Neural-network predictions for known or invented materials (not calculations):

compound	space group	case	method	vacuum work function [eV]
Sc3Au2Ga4	C2/m	(11-1) surface plane	ML-r²SCAN	3.78